Estimated by a model fitted to DFT

Compound  Case  Theory  Complex binding energy with E_F at the host's own trapped hole's level [eV]
polar orthorhombic HfO2  N at an interstitial site and a vacant Hf site on neighbouring sites  estimated HSE06  2.44